Surrogate-model predictions (not first-principles results).

Crystal  Symmetry  Functional  Result
NaZnF3  Pnma  ML-DFT-HSE06  electronic permittivity 2.12
Cd₂TeS₅  No. 15  ML-PBE0  electronic permittivity 7.74
HfV₂O₇ (hafnium pyrovanadate)  No. 15  ML-DFT-HSE06  electronic permittivity 3.90
GdAgZrO4  P4/nmm  ML-DFT-r2SCAN  electronic permittivity by r2SCAN 4.75
Ba3ZnPtO6  R-3c  ML-r2SCAN and HSE06  electronic permittivity 4.26
Ca₂Nb₂O₇ (calcium pyroniobate)  No. 36  ML-DFT-HSE06  electronic permittivity 4.12
Cs₃RbHfO₄  No. 46  ML-r2SCAN and r2SCAN+rVV10  electronic permittivity 2.96
Tl₂CdTe₂  No. 14  ML-DFT-r2SCAN  electronic permittivity by r2SCAN 11.5
Li₃LaGe₂Nb₂O₁₂  No. 201  ML-DFT-HSE06  electronic permittivity 4.47
Ti₂Al₈Si₃O₂₂  No. 2  ML-DFT-r2SCAN  electronic permittivity 3.41
CsDyCdTe₃  No. 63  ML-r2SCAN and r2SCAN+rVV10  electronic permittivity 6.13
MnAl₂Si₃S₁₀  No. 2  ML-DFT-HSE06  electronic permittivity 4.57
MgCoTeO6  P-31c  ML-r2SCAN+U and HSE06  electronic permittivity 4.73
KNaAgF₆  No. 4  ML-DFT-HSE06  electronic permittivity 2.56
CrN2  P63/mmc  ML-DFT-r2SCAN  electronic permittivity by r2SCAN 24.9
Ag₂Hf₃O₆(O₂)  No. 2  ML-DFT-HSE06  electronic permittivity 5.23
Ca₂MnInO₅  No. 4  ML-r2SCAN and HSE06  electronic permittivity 4.08
Ba₅Bi₂O₁₀  No. 9  ML-DFT-HSE06  electronic permittivity 3.85
BaTe₄O₉  No. 15  ML-DFT-r2SCAN  electronic permittivity by r2SCAN 4.09
Ba3CaN2F2  Cm  ML-DFT-HSE06  electronic permittivity 4.45
DyO(NO₃)  No. 54  ML-DFT-HSE06  electronic permittivity 3.16
Zn2Ge2AsP3  C2  ML-DFT-r2SCAN  electronic permittivity 11.1
Ba₃CaH₂S₃  No. 123  ML-DFT-r2SCAN  electronic permittivity by r2SCAN 4.39
Ag₂Ta₄O₁₁  No. 167  ML-r2SCANh  electronic permittivity 5.15
AlP₆N₁₁  No. 8  ML-DFT-r2SCAN  electronic permittivity by r2SCAN 4.36
Cs₂Pd(CO₃)₂  No. 12  ML-DFT-r2SCAN  electronic permittivity by r2SCAN 2.95
Mg₃CdZn₁₂S₁₆  No. 119  ML-DFT-r2SCAN  electronic permittivity by r2SCAN 5.06
CaMnHf2Se6  Fdd2  ML-DFT-r2SCAN  electronic permittivity by r2SCAN 8.2
LiInGeSe₄  No. 82  ML-DFT-r2SCAN  electronic permittivity by r2SCAN 6.02
MgBeAl₄Ge₂N₈  No. 11  ML-r2SCANh  electronic permittivity 4.37
MgZn₃Te₄  No. 215  ML-DFT-HSE06  electronic permittivity 6.73
Ga2Sn2S5  Pmmn  ML-DFT-HSE06  electronic permittivity 7.40